Estimates, from a fitted model

Columns: ML-estimated band gap [electron volts]; ML-estimated room-temperature thermal conductivity [W/(m K)]; ML-estimated bulk modulus [GPa]
Rb2GeCe3O9: 3.27, 2.5, 92
BiOCl0.32I0.68: 1.86, 0.9, 41.9
CsAl0.99Ga0.01HgSe3: 2.40, 0.40, 20.3
YScS3: 2.16, 1.8, 78
Sr0.95Ba0.05Zn2Sb2: 0.18, 1.8, 47.7
RbI0.85Cl0.15O3: 4.12, 0.75, 22.7
Eu0.25Au0.75I3: 1.25, 0.55, 14.3
Bi3GaGe2Se8 (C2/m, No. 12): 0.75, 0.61, 41.8
Fe2CaP4O14: 2.65, 3.8, 72
CaPt2SO6 (Cmmm, No. 65): 2.59, 4.4, 79
Ba2.94Zn0.06Ce2C5O15F2 (C2/m): 3.92, 1.7, 73
RbYZn4Cd9Se15: 2.00, 1.4, 48.8
Na0.99Cu0.01AlGe3Te8: 0.98, 0.59, 21.7
Al6Sr4Te13: 2.26, 1.0, 28.3
Li4FeCl6: 3.48, 1.3, 29.5
Cu(BiO3)2: 1.13, 6.3, 117
Rb0.95Cs0.05AgSe: 1.38, 0.68, 27.1
Cs2CuGe3Te8 (P212121): 0.74, 0.54, 15.8
CuBe2SnSe4: 1.44, 3.6, 66
Li2MgVF7: 3.82, 2.8, 68
SnAu2O3F2: 1.77, 3.8, 88
Al0.57In0.43N: 3.11, 24, 171
LiMgP0.8V0.2O4: 3.88, 3.4, 93
KSb3Se5: 1.28, 0.76, 22.5